# ML estimates for real and hypothetical materials

## ZrTaAu [P31]
ML-r²SCAN results
product of resistivity and mean free path: 21 ×10⁻¹⁶ Ω m²